A fitted model's guesses for known or invented materials (not first-principles results):

| Formula | Symmetry | Method | Long-wavelength index of refraction |
|---|---|---|---|
| triclinic C₁₆Cl₄CsO₆Rb₁₁ | P1̄, No. 2 | ML-r2SCAN+rVV10 shifted to the HSE06 gap | 1.70 |
| As(N3)3 | P-1 | ML-r2SCAN+rVV10 shifted to the HSE06 gap | 1.92 |
| Fr5KBr6 | C2/m | ML-r2SCAN shifted to the HSE06 gap with spin–orbit coupling | 1.65 |
| triclinic RbFeBr₆ (rubidium iron bromide) | P1̄, No. 2 | ML-r2SCAN+rVV10 shifted to the HSE06 gap | 2.56 |
| Cs3RbBr4 | Cmmm | ML-r2SCAN+rVV10 shifted to the HSE06 gap | 1.61 |
| triclinic BF₈K₂SSb | P1, No. 1 | ML-r2SCAN shifted to the HSE06 gap | 1.504 |
| orthorhombic Ba₂CrSe₄ (barium chromium selenide) | Pnma, No. 62 | ML-r2SCAN+rVV10 shifted to the HSE06 gap | 2.84 |
| orthorhombic Ag₂Ta₄O₁₁ (silver tantalum oxide) | Cmcm, No. 63 | ML-r2SCAN shifted to the HSE06 gap | 2.21 |
| monoclinic Ag₂FeGaO₄ (silver iron gallium oxide) | P2/m, No. 10 | ML-r2SCAN+U shifted to the HSE06 gap | 2.36 |
| monoclinic CsF₆Te | Cm, No. 8 | ML-r2SCAN shifted to the HSE06 gap | 1.499 |
| Ra2Sc2Se5 | Pnma | ML-r2SCAN shifted to the HSE06 gap | 2.52 |
| Si10H12O2Se4Te | P-1 | ML-r2SCAN+rVV10 shifted to the HSE06 gap | 2.08 |